{"compound": "CdMgSeS", "space_group": "No. 62", "system": "(210) face, from the bulk band edges", "method": "ML-r2SCAN+rVV10", "ionisation energy [eV]": 6.35}
{"compound": "barium manganese iron fluoride (BaMn3FeF11)", "space_group": "No. 5", "system": "(11-1) face, from the bulk band edges", "method": "ML-r2SCAN meta-GGA", "ionisation energy [eV]": 5.80}
{"compound": "strontium palladium carbide (SrPdC2)", "space_group": "No. 38", "system": "(001) face, from the bulk band edges", "method": "ML-HSE06 hybrid DFT", "ionisation energy [eV]": 2.21}
{"compound": "wurtzite-derived Zn2PN3", "system": "(100) face, from the bulk band edges", "method": "ML-r2SCAN meta-GGA", "ionisation energy [eV]": 5.40}